Machine-learning estimates, not calculations

Within surrogate HSE06, a vacancy of O next to interstitial Hf in HfO2 (Pca21) (remark: shallow levels aren't counted) is found to have a (+4/+3) transition level above the valence band of 3.5 eV. Within estimated r2SCAN, C diffusing interstitially in diamond-cubic germanium (-1 charge state) is found to have a migration barrier of 0.42 eV. Within ML-HSE06, a C–Nb defect pair (C<sub>i</sub>–Nb<sub>Al</sub>) in 2H-aluminum nitride is found to have a complex binding energy (> 0 is attractive) for n-type limit, E<sub>F</sub> = E<sub>c</sub> of 1.37 eV. As on O's site next to Mn on La's site in rhombohedral LaAlO3 (R-3c) was studied in ML-estimated HSE06 (remark: shallow levels aren't counted), where its (+5/+3) transition level above the valence band equals 1.1 eV.